crystal	space group	system	method	remark	result
NiAg4PtF8	I4/mmm	-	ML-r²SCAN	-	ε_s 9
Hf	P6/mmm	dilute Pd solute	ML-r²SCAN	-	solution enthalpy referenced to the pure solute element -0.3 eV
Co₂Hg₁₅S₁₂Se₅	No. 139	-	ML-r²SCAN+rVV10	-	formation enthalpy -0.2 eV atom⁻¹
Bi(0001)–FeB-type HfSi(210) interface	-	-	ML-r²SCAN+rVV10	this method failed a lab check	separation work 0.9 J/m2
orthorhombic W₂C(010) on orthorhombic K₂PtS₂(011)	-	-	ML-r²SCAN+rVV10 with HSE06 band edges	this method failed a lab check	Φ_Bn 0.5 eV
Cs₂F₃O₈Rb₃Sr₂Ta₂	No. 2	-	ML-DD-RSH-CAM with spin-orbit coupling	-	estimated band gap 7.8 eV
BeCu2Ge3Te2Se4	Pm	interstitial Cu	ML-r²SCAN with HSE06 band edges	further charges may be stable	(+/0) thermodynamic transition level above the valence band edge 0.7 eV
(100)-oriented S₃₂Sc₂₃ surface	No. 1	-	ML-BEEF-vdW, on RPBE's structures	-	ΔE_ads of H* (DFT, BEEF-vdW) -0.1 eV
CsIK₂O	No. 123	-	ML-r²SCAN+rVV10	-	m_e* 0.3 m_0
cubic BaF₂(110)/monoclinic Gd₃BiO₃(001) junction	-	-	ML-r²SCAN+rVV10 with HSE06 band edges	4f levels left out	E_v(BaF₂) - E_v(Gd₃BiO₃) -7.2 eV
BAlO3	P-1	-	ML-r²SCAN+rVV10	-	B_0 154 GPa
AlGaN₂	No. 122	carbon on the nitrogen site, in the growth that favours it most	ML-r²SCAN with HSE06 band edges	further charges may be stable	defect formation energy with E_F halfway between the VBM and CBM 2.6 eV
melt-quenched amorphous AsSbTeSe (atomic ratio As:Sb:Te:Se = 12:19:15:54)	-	-	ML-r²SCAN with HSE06's shift	a learned potential made the glass; this method failed a lab check	estimated Tauc optical gap 1.1 eV
Al₄O₇Zn	No. 31	-	ML-r²SCAN and r²SCAN+rVV10	-	ε_s 5.7
ZrNi₂Si₂ in contact with 4H-SiC(0001)	-	-	ML-r²SCAN with HSE06 band edges	this method failed a lab check	Φ_Bn 1.4 eV
F₆K₃NO₃Sn	No. 194	-	ML-r²SCAN	-	electronic contribution to the dielectric constant from r2SCAN 2.1
hexagonal MgMoN₂(0001)/hexagonal GaS(0001) junction	-	-	ML-r²SCAN+rVV10 with HSE06 band edges	-	E_v(MgMoN₂) - E_v(GaS) 2.1 eV
(001)-oriented Li₂Mg₅N₄ surface	No. 121	-	ML-r²SCAN	-	IP 3.2 eV
Cu₄Si₄Zn₃	No. 71	neutral zinc vacancy, Zn-rich	ML-r²SCAN	-	energy of formation 0.3 eV
BBi₂CMn₂Y₄	No. 187	-	ML-r²SCAN+rVV10	-	estimated band gap 0.0 eV
film of cubic PdAs₂(100) on cubic CdF₂(111)	-	-	ML-r²SCAN+rVV10	this method failed a lab check	ideal work of separation (W_sep) 0.5 J/m2
Ba2HgSe2	P4/nmm	-	ML-r²SCAN+rVV10	-	formation enthalpy -1.8 eV atom⁻¹
Ba₀.₅Pb₀.₅TiO₃/Ba₀.₅Ca₀.₅Zr₀.₂₅Hf₀.₇₅O₃ heterojunction on a (001) SrHfO₃ substrate	-	-	an ML model of a dielectric-dependent hybrid with spin–orbit coupling	this method failed a lab check	E_v(Ba₀.₅Pb₀.₅TiO₃) - E_v(Ba₀.₅Ca₀.₅Zr₀.₂₅Hf₀.₇₅O₃) 1.3 eV
Cr₂Li₃O₁₃Pd₂Sr₄	No. 142	V_Sr migration, ion charge: 2, path: the easiest	ML-HSE06 on a learned potential's paths	-	activation barrier for hopping 1.8 eV
(401̄)-oriented HfP₆Sr₃Th₂ surface	No. 12	-	ML-r²SCAN+rVV10	-	IP 3.9 eV
melt-quenched amorphous Ge₂₀Sn₁₃.₃O₆₆.₇	-	-	ML-r²SCAN+rVV10	a learned potential made the glass	formation energy -1.7 eV atom⁻¹
BaSi2O2N2	Pbcn	Rh on N's site	ML-DD-RSH-CAM	further charges may be stable	(0/−) thermodynamic transition level above the valence band edge 4.1 eV
LaGaO₃/SrZr₀.₂₅Sn₀.₇₅O₃ heterojunction on a (001) KTaO₃ substrate	-	-	an ML model of a dielectric-dependent hybrid with spin–orbit coupling	this method failed a lab check	E_v(LaGaO₃) - E_v(SrZr₀.₂₅Sn₀.₇₅O₃) 0.6 eV
amorphous Al57Ga33Ta10 oxide	-	-	ML-r²SCAN	a learned potential made the glass	formation energy -2.8 eV atom⁻¹
Sr2Au	R-3m	Sr and Au on each other's sites, charge: 0	ML-r²SCAN+rVV10	-	site-exchange energy for two neighboring atoms 2.8 eV
(001)-oriented Ce₂K₃LiS₆ surface	No. 12	from the bulk band edges	ML-HSE06	-	IP 4.1 eV
melt-quenched amorphous BiGeSbSe (atomic ratio Bi:Ge:Sb:Se = 12:55:11:22)	-	-	ML-r²SCAN with HSE06's shift	a learned potential made the glass; this method failed a lab check	estimated Tauc optical gap 0.4 eV